Values estimated by a neural network for possibly hypothetical materials (not simulated directly):

| Formula | Theory | Remark | Result |
|---|---|---|---|
| In0.3125Ga0.6875As0.875Sb0.125/Al0.75In0.25As heterojunction on a (001) InP substrate | ML-HSE06 with spin–orbit coupling | this method failed a lab check | VBO (In0.3125Ga0.6875As0.875Sb0.125 − In0.25Al0.75As) 0.49 eV |
| magnesium scandium sulfide (110) (Fd-3m) on top of strontium (0001) (P6_3/mmc) | ML-r²SCAN+rVV10 | this method failed a lab check | ideal work of separation (W_sep) 1.50 J/m^2 |